Ba₆La₃P₄Ru₂ [#2], (1̄12) slab / ML-r2SCAN / specific surface energy: 0.44 J/m^2
ordered Mg₀.₆Cd₀.₄O [#129] / ML-r2SCAN / incompressibility: 154 GPa
Ir(001) on Li3PO4(110) (lithiophosphate structure) / ML-r2SCAN+rVV10 with HSE06 band edges / Schottky barrier to the conduction band: 4.92 eV
PbAgSbTe₃ [#44], neutral silver-site vacancy, Ag-rich / ML-r2SCAN+rVV10 / energy of formation: 0.13 eV